Estimates for ideal, clean interfaces

rhombohedral RbLuSe2(10-14) on hexagonal CuAlO2(11-20) by ML-r²SCAN+rVV10 => work of separation 0.7 J/m²
cubic HfB12(111) on trigonal HfTe2(0001) by ML-r²SCAN+rVV10 => work of separation 0.5 J/m²
P63/mmc Ti3Al(20-21) on R-3m Ti5Al2C3(0001) by ML-r²SCAN+rVV10 => work of separation 4.2 J/m²
orthorhombic BaPd(010) on B35 CoSn(0001) by ML-r²SCAN+rVV10 => work of separation 1.7 J/m²